Compound & Space group & Theory & Estimated VBM–CBM gap [eV] \\
\hline
O$_{9}$RbTaW$_{2}$ & #35 & ML-HSE06 & 3.5 \\
α-GaGeTe & - & ML-DD-r2SCANH with spin-orbit coupling & 0.9 \\
F$_{18}$NiO$_{6}$P$_{4}$Zn$_{3}$ & #2 & ML-HSE06 & 3.2 \\
AuInTe$_{2}$ & #72 & ML-HSE06 & 1.2 \\